Learned estimates of DFT results for real and hypothetical materials.

Crystal; Space group; Theory; Remark; Result
GaP0.25Sb0.75/Hg0.3125Zn0.6875Se on GaSb(001); -; ML-HSE06+SOC; this method failed a lab check; ΔEc (Hg0.3125Zn0.6875Se relative to GaP0.25Sb0.75) -0.45 eV
triclinic Na2Fe3O6; P-1; ML-r²SCAN; -; formation energy per atom -1.68 eV/atom
Pmn21 Te2SO7 (010) on top of C2/c ZnSiO3 (110); -; ML-r2SCAN+rVV10 with HSE06 band edges; -; ΔEv (Te2SO7 relative to ZnSiO3) -1.01 eV
tetragonal Nb2CuZn; P4/mmm; ML-r²SCAN; -; predicted bandgap energy 0.00 eV